Estimated by a model fitted to DFT

I4/mcm Ni2B(110) on Fm-3m VN(100) by ML-estimated r2SCAN+rVV10 => work of separation W_sep 2.78 J/m^2